crystal & space group & case & theory & remark & (+/0) CTL above the VBM [eV] \\
\hline
tetragonal lithium strontium orthosilicate & I-42m, no. 121 & Vac_{O} & ML-DD-RSH-CAM & further charges may be stable & 4.84 \\
trigonal CaAs2O6 & P-31m, no. 162 & Gd_{Ca} & ML-hybrid DFT (HSE06) & further charges may be stable; 4f levels left out & 5.30 \\
rhombohedral NaDySe2 & R-3m, no. 166 & F_{Se} & ML-r2SCAN+rVV10 with HSE06 band edges & further charges may be stable; 4f levels left out & 2.59 \\
Sr3P14 & P21/c & Si on P's site & ML-r2SCAN with HSE06 band edges & further charges may be stable & 0.73 \\
tetragonal ZnGa2SiAs4 & I-42m, no. 121 & Cr_{Zn} & ML-r2SCAN with HSE06 band edges & further charges may be stable & 0.32 \\
rhombohedral platinum(IV) sulfide & R-3m, no. 166 & Li_{i} & ML-r2SCAN+rVV10 with HSE06 band edges & further charges may be stable & 1.63 \\
cubic calcia & F-43m, no. 216 & O_{Ca} & ML-r2SCAN+rVV10 with HSE06 band edges & further charges may be stable & 1.18 \\
monoclinic LuBiO3 & C2/c, no. 15 & Cl_{O} & ML-r2SCAN with HSE06 band edges & further charges may be stable & 3.28 \\
cubic strontium selenide & Fm-3m, no. 225 & H_{i} & ML-hybrid DFT (HSE06) & further charges may be stable & 1.78 \\
tetragonal ordered ZnSe0.2Te0.8 & I-4m2, no. 119 & Se_{i} & ML-hybrid DFT (HSE06) & further charges may be stable & 0.14 \\
SrSbO2Cl & Cmcm & Sb on Sr's site & ML-r2SCAN with HSE06 band edges & further charges may be stable & 3.08 \\
monoclinic lutetium tantalate & P2/c, no. 13 & Ce_{Lu} & ML-r2SCAN with HSE06 band edges & further charges may be stable & 3.26 \\